| Compound | Symmetry | Case | Method | Remark | (1+/0) level relative to the valence band maximum [eV] |
|---|---|---|---|---|---|
| LaSiP3 | C2 | Zr on La's site | ML-HSE06 | further charges may be stable | 1.1 |
| rhombohedral Y$_{2}$Si$_{7}$O$_{2}$ | R$\bar{3}$m | substitutional F impurity at the O site | ML-r2SCAN with HSE06 band edges | further charges may be stable | 1.2 |